According to ML-r2SCAN+U, a neutral F vacancy (Vac_F) in VF4 (vanadium tetrafluoride) in P21/c (F-rich growth conditions) has a formation energy of 3.09 eV.

At the ML-r²SCAN level, NbTiZr in P3 shows a bulk modulus of 117 GPa.

At the ML-r2SCAN+U+rVV10 level, GaSbO4 in C2/c shows a bulk modulus of 116 GPa.

According to ML-r2SCAN+rVV10, monolayer MoSSe (S side down) on IrTe2 has a unrelaxed work of separation of 0.32 J/m².